# Properties predicted by machine learning for known or invented materials (not calculations)

ML-r2SCAN+rVV10 with HSE06 band edges predicts that a cubic TiN(100) contact on orthorhombic Ba2PdF6(100) (remark: this method failed a lab check) has a ΦBn of 1.07 eV.
ML-r2SCAN predicts that BeSe2 (space group Pa-3) has an ion-clamped dielectric constant of 9.9.
ML-r2SCAN+rVV10 predicts that the (211) surface of BiTaRh2 (space group Fm-3m) has a work function Φ of 4.31 eV.
ML-r2SCAN and HSE06 gives LiCSO3F3 (space group P1) an ion-clamped dielectric constant of 1.96.
ML-r2SCAN+rVV10 with HSE06 band edges gives Ba_i in In4Ba5Te4S7 (space group Imm2) (Δμ at the growth limit of lowest defect ΔHf) (remark: further charges may be stable) an E_form (EF at midgap) of 1.86 eV.
ML-HSE06 predicts that N on Se's site in AgZn2GaSe4 (space group I-42m) (remark: further charges may be stable) has a charge-state transition level (0/−) referenced to the VBM of 0.12 eV.
ML-r2SCAN predicts that AgCu4Yb (space group F-43m) has a modulus of rigidity of 41.3 GPa.
ML-r2SCAN+rVV10 gives Fe2Zn6Rb3CsS12 (space group C2/c) an isotope-pure κph at T = 300 K, averaged over directions (BTE, r2SCAN) of 0.74 W m⁻¹ K⁻¹.
ML-r2SCAN predicts that BaLaZr2SbO5 (space group P4/nmm) (remark: without LO-TO splitting) has a highest phonon wavenumber at q = 0 (without LO–TO splitting) of 697 1/cm.
ML-r2SCAN+rVV10 gives In2BiO3F3 (space group Pbcm) a modulus of rigidity of 41.5 GPa.
ML-r2SCAN with HSE06 band edges gives TiCu on Si(110), with segregated H (remark: this method failed a lab check) a ΦBn of 0.33 eV.
ML-r2SCAN predicts that crystalline Zr3WN4 on an a-HfSiO4 substrate, with 4.5 O/nm² at the interface (remark: a learned potential made the glass) has an unrelaxed work of separation of 3.46 J m-2.
an ML model of the study of adsorption in HSE06+D4 (starting from r2SCAN's structures) predicts that a (10-2)-oriented surface of WHfO4 (space group P2_1) has an adsorption energy of sulfur from HSE06 with the D4 dispersion correction of -1.49 eV.
an ML model of a dielectric-dependent hybrid + spin-orbit coupling gives the interface of β-(In0.125Ga0.875)2O3 with β-AlIn0.5Ga0.5O3, strained to β-AlGaO3 (001) (remark: this method failed a lab check) an Ec(second layer) - Ec(first layer) of 0.25 eV.
ML-r2SCAN+rVV10 gives a cubic TaC(100)/tetragonal TaO2(110) stack (remark: this method failed a lab check) a separation work of 1.54 J m-2.
ML-r2SCAN+U gives a (101)-oriented surface of MnNaF4 (space group P2_1/c) a surface energy per unit area of 0.40 J m-2.
ML-r2SCAN+rVV10 predicts that Ag(111) on InTaO4(−111) (wolframite structure) (remark: this method failed a lab check) has an ideal work of separation (W_sep) of 0.85 J m-2.
ML-r2SCANh predicts that ThTi7O16 (space group P1) has a ΔHf of -3.44 eV/atom.
an ML model of a dielectric-dependent hybrid + spin-orbit coupling predicts that PbHfO3/Ba0.5Ca0.5SnO3 on SrTiO3(001) (remark: this method failed a lab check) has an Ec(second layer) - Ec(first layer) of -0.25 eV.
ML-r2SCAN predicts that BaLi8YScPt5 (space group P-62m) has a ΔHf of -0.67 eV/atom.
ML-PBEsol gives LaTlSe2 (space group P6_3/mmc) a predicted energy gap of 1.52 eV.
ML-r2SCAN predicts that a (211)-oriented surface of FeScY2O6 (space group I4/m) has a surface energy per unit area of 1.39 J m-2.
ML-r2SCAN predicts that amorphous Co83B17 (remark: a learned potential made the glass) has a material density of 8.48 g/cm3.
ML-r2SCAN+rVV10 gives glassy Sb54In8Se38 (remark: a learned potential made the glass) a material density of 5.74 g/cm3.